Estimates, from a fitted model

# ML-estimated static relative permittivity; ML-estimated fundamental band gap [eV]; ML-estimated room-temperature thermal conductivity [W/mK]; ML-estimated bulk modulus [GPa]; ML-estimated Debye temperature [K]
calcium yttrium fluoride (Ca0.34Y0.66F2.36): 8.1, 9.89, 9.5, 91, 421
BSb0.05P0.95: 9.5, 2.01, 164, 168, 900
Pr2Lu2In2Ru2O13: 20.2, 1.03, 2.52, 172, 401
BaSiP2O8: 7.8, 7.91, 3.42, 79, 520
In7O12: 10.7, 2.91, 13.8, 188, 419
Ba3CaP2O9: 12.6, 6.58, 2.32, 86, 407
cobalt titanium tungsten oxide (CoTiWO6): 25.1, 2.16, 2.96, 174, 483
Ir0.87Co0.13S2: 15.4, 0.74, 10.4, 132, 326
barium copper titanium oxide (BaCu3Ti4O12): 119, 1.77, 2.91, 177, 552
europium chromium sulfide (EuCrS3): 17.3, 0.93, 1.97, 88, 330
barium strontium tin oxide (Ba0.23Sr1.77SnO4): 17.1, 4.45, 2.32, 128, 442
Pb0.86Hg0.14Te: 243, 0.26, 0.89, 41.0, 161
In3As2I3O17: 10.7, 4.14, 1.62, 44.2, 268
Sc0.39Y0.61PO4: 9.2, 7.02, 7.8, 148, 609
europium tantalum oxide (EuTaO4): 18.4, 4.40, 4.46, 170, 401
gadolinium scandium gallium fluoride (GdSc6Ga3F30): 6.3, 8.73, 3.97, 69, 427